Machine-learning estimates, not calculations

rock-salt MgO, first-neighbour pair formed by substitutional Al on the Mg site and an extra Co atom between lattice sites by ML-estimated HSE06 (remark: shallow levels aren't counted) => +2/+1 level, VBM-referenced 4.91 eV
diamond cubic Si (Fd-3m), one Mg atom in place of a host Si atom with a single Al atom replacing Si as its nearest neighbour by surrogate HSE06 (remark: shallow levels aren't counted) => ε(0/-1) − E_V 0.39 eV
HfZrO4 (Pc), nearest-neighbour configuration of Ag at a site normally held by Hf and the Al-on-Zr substitution, an ordered alloy by ML-HSE06 (remark: shallow levels aren't counted) => transition level for -2/-4 relative to the VBM 2.05 eV
4H-SiC, first-neighbour pair formed by a vacant C site and the Cr_Si substitutional defect by ML-estimated HSE06 (remark: shallow levels aren't counted) => energy of the +1/0 transition above the valence band top 1.3 eV
cubic BN, Ag on B's site next to Ti on B's site by estimated HSE06 (remark: shallow levels aren't counted) => transition level above valence band (+1/0) 0.97 eV
rutile TiO2 (P42/mnm), Fe_Ti-Sr_Ti complex by ML-HSE06 (remark: shallow levels aren't counted) => -1/-2 level relative to the VBM 0.84 eV
monoclinic ZrO2, one Ti atom in place of a host Zr atom as a nearest neighbour of one Ti atom in place of a host Zr atom by estimated HSE06 (remark: shallow levels aren't counted) => -1/-2 charge-state transition energy above the VBM 3.96 eV
wurtzite ZnO, As_O-N_O pair by estimated HSE06 (remark: shallow levels aren't counted) => ε(+3/+2) above the valence band maximum 0.35 eV
crystalline InGaZnO4, with Ga and Zn ordered in rows, 1NN complex of a single Ge atom replacing Zn with W substituting for In by ML-HSE06 (remark: shallow levels aren't counted) => energy of the +5/+4 transition above the valence band top 1.57 eV
alpha-Al2O3, Ti_Al-Cu_i complex by ML-estimated HSE06 (remark: shallow levels aren't counted) => +2/+1 level, VBM-referenced 3.56 eV
β-Si3N4, Cr interstitial in the first coordination shell of a single C atom replacing Si by ML-predicted HSE06 (remark: shallow levels aren't counted) => -2/-3 charge-state transition energy above the VBM 5.09 eV
bixbyite In2O3, 1NN complex of the Sr-on-In substitution with Si on the O sublattice by surrogate HSE06 (remark: shallow levels aren't counted) => (+3/+1) level measured from the valence band maximum 2.26 eV
alpha-quartz GeO2 (P3121), Na_Ge-Si_Ge pair by ML-predicted HSE06 (remark: shallow levels aren't counted) => ε(-1/-2) above the valence band maximum 3 eV
alpha-quartz SiO2, Cu_i-Si_i complex by ML-estimated HSE06 (remark: shallow levels aren't counted) => ε(0/-1) − E_V 6.42 eV
monoclinic HfO2 (P21/c), complex of Y on the Hf site and an extra, interstitial O atom by ML-HSE06 (remark: shallow levels aren't counted) => thermodynamic charge transition level (0/-1) from the valence band 1.21 eV
fluorite CaF2, complex of Mg in place of one Ca atom and a F atom at an interstitial site by ML-estimated HSE06 (remark: shallow levels aren't counted) => ε(+1/0) − E_V 1.08 eV
β-gallium oxide, complex formed by a vanadium interstitial and germanium at the gallium position by estimated DFT-HSE06 (remark: shallow levels aren't counted) => (2+/+) double donor level above the valence band 3.55 eV
diamond-cubic Ge (Fd-3m), interstitial Ni beside Al replacing a Ge atom by estimated HSE06 (remark: shallow levels aren't counted) => 0/-1 charge-state transition energy above the VBM 0.29 eV
zinc-blende GaP, C on P's site next to Ta on Ga's site by surrogate HSE06 (remark: shallow levels aren't counted) => +1/0 ionization level above the VBM 1.25 eV
zircon, ZrSiO4, magnesium atom occupying a silicon site beside gallium at a zirconium site by ML-HSE06 (remark: shallow levels aren't counted) => transition level above valence band (-1/-2) 2.03 eV
cubic diamond (C), K atom at an interstitial site beside S in place of one C atom by surrogate HSE06 (remark: shallow levels aren't counted) => ε(+3/+2) − E_V 1 eV
wurtzite GaN, single Co interstitial next to the As-on-N substitution by ML-predicted HSE06 (remark: shallow levels aren't counted) => +3/+2 charge-state transition energy above the VBM 0.44 eV
sinoite (Si2N2O), S on N's site next to interstitial O by ML-HSE06 (remark: shallow levels aren't counted) => energy of the -1/-3 transition above the valence band top 6.39 eV
hafnon, HfSiO4, Cl_i defect immediately neighbouring N at an interstitial site by ML-estimated HSE06 (remark: shallow levels aren't counted) => +1/0 level relative to the VBM 2.34 eV
ceria (CeO2), 1NN complex of Mg on the Ce sublattice with the Mg_Ce substitutional defect by ML-predicted HSE06 (remark: shallow levels aren't counted) => transition level above valence band (0/-1) 1.26 eV